Learned estimates of DFT results for possibly hypothetical materials

[ML-r2SCAN+rVV10] orthorhombic sodium tetraselenoantimonate (Na3SbSe4) (space group Pna21, orthorhombic): E_form = -0.87 eV/atom
[ML-r2SCAN+rVV10] orthorhombic Rb3NaPu2Br9 (space group Pnnm, orthorhombic): predicted energy gap = 0.00 eV
[ML-r2SCAN with HSE06 band edges] GeO2 (space group C2/c), interstitial Ge (remark: further charges may be stable): acceptor ionization energy (0/−1) = 4.70 eV
[ML-r²SCAN] CoPd2Te6 (space group C2/m): G = 22.1 GPa
[ML-HSE06+SOC] ZnS0.0625Te0.9375/Al0.25Ga0.75Sb on InAs0.25P0.75(001) (remark: this method failed a lab check): band offset CBM(Al0.25Ga0.75Sb) − CBM(ZnS0.0625Te0.9375) = -0.30 eV
[ML-r2SCAN+U] monoclinic Ga4Ge3SiO8N4 (space group P2, monoclinic): G = 78 GPa
[ML-r²SCAN] hexagonal Ni2Si3 (space group P63/mmc, hexagonal): ρ(300 K) = 9.2 μΩ cm
[ML-r2SCAN+rVV10 with HSE06 band edges] monolayer GaSe on Sb(0001) (remark: this method failed a lab check): n-type barrier height = 0.80 eV
[ML-r2SCAN+rVV10] CuHgS2 (space group I-42d): G = 14.7 GPa
[ML-r²SCAN] PtAuO4 (space group P21/c): G = 71 GPa
[ML-r²SCAN] orthorhombic SrBe2P4 (space group Fddd, orthorhombic), (001) face: surface formation energy = 0.66 J m⁻²
[ML-r2SCAN+rVV10] amorphous Si31.4P6.4B2O17.5N42.8 (remark: a learned potential made the glass): gravimetric density = 2.89 g/cc
[ML-RPBE] Sr2Rh4B3 (space group C2), (10-1) surface: hydrogen adsorption energy calculated with the RPBE functional = -0.64 eV
[ML-r2SCAN+D3] amorphous germanium-silicon-tellurium-selenium (10 at.% Ge, 15 at.% Si, 61 at.% Te and 14 at.% Se) (remark: a learned potential made the glass): energy of formation = -0.02 eV/atom
[ML-r²SCAN] trigonal KCB (space group P3121, trigonal), (01-11) face, from the bulk band edges: valence band maximum below the vacuum level = 2.40 eV
[ML-HSE] triclinic AgCoPO4 (space group P-1, triclinic): optical dielectric constant = 3.35
[ML-r²SCAN] RbCd(ClO2)3 (space group R3): optical dielectric constant = 2.73
[ML-r²SCAN] orthorhombic CuCo4O7 (space group Cmcm, orthorhombic), (110) face: valence band maximum below the vacuum level = 5.51 eV
[ML-r2SCAN+rVV10] orthorhombic RbAtBr4 (space group P21212, orthorhombic): m_e* = 1.34 mₑ
[ML-r²SCAN] orthorhombic CaCu5Ga2 (space group Pmm2, orthorhombic): intraband plasma frequency = 5.71 eV
[ML-r2SCAN+rVV10] K (110)/BaF2 (111) (remark: this method failed a lab check): interfacial work of separation = 0.19 J m⁻²
[ML-r2SCAN+rVV10] cubic SrZnCuAgP2 (space group P213, cubic): E_form = -0.50 eV/atom
[ML-r2SCAN+rVV10 with HSE06 band edges] Cu3Ge (001)/MgSb2O6 (100) (remark: this method failed a lab check): n-type barrier height = 0.02 eV
[ML-HSE] rhombohedral KNaSr3O4 (space group R-3m, rhombohedral): predicted energy gap = 4.55 eV